Zr3Ga19Co6Ge2Pd4 in P-3m1; ML-r2SCAN meta-GGA; permittivity at 633 nm (ε2) 21.7
Ca2Ga2GeO7 in C2/c, monoclinic; ML-r2SCANh; density 4.26 g/cm³